Surrogate-model predictions

V5Si3(101) on an Ir3Si(101) substrate
functional: ML-predicted r2SCAN+rVV10
work of separation per unit area: 5.13 J m-2

CaSe(100) on a ZnAl2Te4(100) substrate
functional: ML-predicted r2SCAN+rVV10
work of separation per unit area: 0.24 J m-2

Ta2AlC(0001) on an As2Te3(001) substrate
functional: ML-predicted r2SCAN+rVV10
remark: this method failed a lab check: work of separation
work of separation per unit area: 3.04 J m-2

RbSmO2(10-14) on an AlGaN2(010) [wurtzite (10-10)] substrate
functional: ML-predicted r2SCAN+rVV10
work of separation per unit area: 1.17 J m-2

LuIr2(110) on a V(100) substrate
functional: ML-predicted r2SCAN+rVV10
work of separation per unit area: 5.4 J m-2

P3121 IrGe4(0001) on P-3m1 PtSe2(0001)
functional: ML-predicted r2SCAN+rVV10
work of separation per unit area: 0.96 J m-2

FeSn(20-21) on a LuMg(110) substrate
functional: ML-predicted r2SCAN+rVV10
work of separation per unit area: 2.28 J m-2

NiSb2(101) on a ZnCl2(110) substrate
functional: ML-predicted r2SCAN+rVV10
remark: this method failed a lab check: work of separation
work of separation per unit area: 0.45 J m-2

MgH2(110) on a LiAlGe(110) substrate
functional: ML-predicted r2SCAN+rVV10
work of separation per unit area: 0.73 J m-2

TaIr3(100) on a ZnSnAs2(100) substrate
functional: ML-predicted r2SCAN+rVV10
remark: this method failed a lab check: work of separation
work of separation per unit area: 3.3 J m-2

GdNbO4(010) on a TlF(100) substrate
functional: ML-predicted r2SCAN+rVV10
work of separation per unit area: 0.39 J m-2

F-43m NbRuSb(110) on R-3c NdAlO3(10-14)
functional: ML-predicted r2SCAN+rVV10
work of separation per unit area: 1.63 J m-2

CrN(100) on a BaNiO3(10-10) substrate
functional: ML-predicted r2SCAN+rVV10
work of separation per unit area: 0.83 J m-2

P4/nmm Ta2Se(001) on Im-3m Ta(110)
functional: ML-predicted r2SCAN+rVV10
work of separation per unit area: 1.93 J m-2

Fm-3m ScS(100) on Fm-3m Co2MnGa(110)
functional: ML-predicted r2SCAN+rVV10
work of separation per unit area: 1.92 J m-2

FePt(001) on a MgCu2(100) substrate
functional: ML-predicted r2SCAN+rVV10
work of separation per unit area: 3.56 J m-2

TiC(100) on an YInO3(10-10) substrate
functional: ML-predicted r2SCAN+rVV10
remark: this method failed a lab check: work of separation
work of separation per unit area: 1.16 J m-2

Ru2B3(10-12) on a TiS2(0001) substrate
functional: ML-predicted r2SCAN+rVV10
remark: this method failed a lab check: work of separation
work of separation per unit area: 1.39 J m-2

TiRu(100) on a Sn(100) substrate
functional: ML-predicted r2SCAN+rVV10
work of separation per unit area: 3.86 J m-2

TaN(10-11) (P-6m2) on a Co2FeAl(110) substrate
functional: ML-predicted r2SCAN+rVV10
work of separation per unit area: 4.19 J m-2

Nb2GaC(0001) on a MgBr2(0001) substrate
functional: ML-predicted r2SCAN+rVV10
remark: this method failed a lab check: work of separation
work of separation per unit area: 0.27 J m-2

KPrO2(10-14) on a SrCaGe(001) substrate
functional: ML-predicted r2SCAN+rVV10
work of separation per unit area: 0.5 J m-2

Al(111) on a TbMg(110) substrate
functional: ML-predicted r2SCAN+rVV10
work of separation per unit area: 1.85 J m-2

Sb(0001) on a Mo2N(001) substrate
functional: ML-predicted r2SCAN+rVV10
remark: this method has passed no lab check, and failed one on pairs that react
interface separation energy: 1.46 J m-2

F-43m YNiSb(100) on P42/mnm MgF2(100)
functional: ML-predicted r2SCAN+rVV10
work of separation per unit area: 0.64 J m-2

Ba3SnO(100) on a ScPd3(100) substrate
functional: ML-predicted r2SCAN+rVV10
work of separation per unit area: 2.28 J m-2

Cu2CdGeSe4(001) on a GaAs(100) substrate
functional: ML-predicted r2SCAN+rVV10
work of separation per unit area: 1.22 J m-2

Pm-3m TbMg(110) on Cmc21 Zn2PN3(100)
functional: ML-predicted r2SCAN+rVV10
remark: this method failed a lab check: work of separation
work of separation per unit area: 2.27 J m-2

Sr4As2O(101) on a FeP2(001) substrate
functional: ML-predicted r2SCAN+rVV10
work of separation per unit area: 1.54 J m-2

ZnCN2(110) on a TmOI(001) substrate
functional: ML-predicted r2SCAN+rVV10
work of separation per unit area: 0.23 J m-2

Pm-3m LuMg(110) on P63/mmc Tm(0001)
functional: ML-predicted r2SCAN+rVV10
work of separation per unit area: 2.31 J m-2

Cu(111) on TiAl-ended Ti3AlC(001) (antiperovskite structure)
functional: ML-predicted r2SCAN+rVV10
remark: this method has passed no lab check, and failed one on pairs that react
interface separation energy: 3.07 J m-2